Machine-learned estimates follow: all values approximate what the named method would give, and none is a calculation or measurement. Some random noise has been added.

With exchange and correlation described by estimated DFT (r2SCAN), the interfacial segregation energy for the Al_Si substitutional defect sitting between the TiAl (L10) film and the Si(110) surface (remark: an idealized interface) is -1.1 eV.
For Cu (fcc) on Si(111) with one Ni atom in an interstitial position at the interface (remark: an idealized interface), the bulk-to-interface segregation energy at the estimated DFT (r2SCAN) level of theory is -1.3 eV.
According to estimated DFT (r2SCAN), the interface segregation energy for the Ta_i defect at the interface between Ru and Ge(100) (remark: an idealized interface) equals -2.75 eV.
If you need the segregation energy for the a-La0.6Al0.4O1.5/Ge(100) interface with an extra Fe atom between lattice sites (remark: an idealized interface; a learned potential made the glass), estimated DFT (r2SCAN) gives -1.68 eV.
Method: estimated DFT (r2SCAN); property: segregation energy per dopant atom; structure: an interstitial Ti atom at the buried interface of Lu-covered Si(100) (remark: an idealized interface); value: about -2.3 eV.
The segregation energy (final minus initial energy as the dopant leaves the semiconductor interior for the best interface site) for a single Pd interstitial at the interface of Mo3Ga on Si(100) (remark: an idealized interface), according to estimated DFT (r2SCAN), is -2.0 eV.
The estimated DFT (r2SCAN) data give the segregation energy for Ta on Si(110) with Bi on a host lattice site at the interface (remark: an idealized interface) as -1.20 eV.
The predicted dopant segregation energy (best interface site relative to the semiconductor interior, negative if the interface is preferred) for one S atom in an interstitial position at the buried interface of Ta (bcc)-covered Si(100) (remark: an idealized interface), using estimated DFT (r2SCAN), is -2.2 eV.
Applied to a substitutional Mg atom at the a-AlLaO3/Ge(100) interface (remark: an idealized interface; a learned potential made the glass), estimated DFT (r2SCAN) gives the bulk-to-interface segregation energy as -2.4 eV.
Based on estimated DFT (r2SCAN), the dopant segregation energy (positive if the dopant prefers the semiconductor interior to every interface site) for a single Zn atom replacing Ge at the Ge(100) face beneath a layer of Cd (remark: an idealized interface) is estimated at about -0.5 eV.
[estimated DFT (r2SCAN)] The minimum segregation energy (interface minus semiconductor interior, at the most favourable site) for an interstitial Ta atom at the buried interface of WNi4-covered Si(100) (remark: an idealized interface) is -2.6 eV.
The estimated DFT (r2SCAN) prediction for the dopant segregation energy of the B_Si substitutional defect at an interface site in the a-La2O3/Si(100) stack (remark: an idealized interface; a learned potential made the glass) is -0.38 eV.
